Crystal & Symmetry & Functional & Spin splitting of the conduction band [meV] \\
\hline
Al$_2$Br$_2$Cl$_{10}$I$_3$Rh$_3$ & P31m, trigonal & ML-r2SCAN with spin–orbit coupling & 0.2 \\
HgPdClF9 & C2 & ML-r2SCAN with spin–orbit coupling & 3.3 \\
GaScSeTe$_2$ & C2/m, monoclinic & ML-r2SCAN with spin–orbit coupling & 0.0 \\
Br$_4$Rb$_2$Sr & Pbam, orthorhombic & ML-r2SCAN with spin–orbit coupling & 0.0 \\